Students should remember that RbNi2P3O10 has an ML-estimated linear thermal expansion coefficient of 22.2 10⁻⁶/K.

The ML-estimated linear thermal expansion coefficient of VMgKO<sub>4</sub> is on the order of 18.4 10⁻⁶/K.

Zn(CO)2 | ML-estimated coefficient of linear thermal expansion | -10 10⁻⁶/K

Pr<sub>0.1</sub>Sm<sub>0.9</sub> (RT): ML-estimated coefficient of linear thermal expansion = 8.9 10⁻⁶/K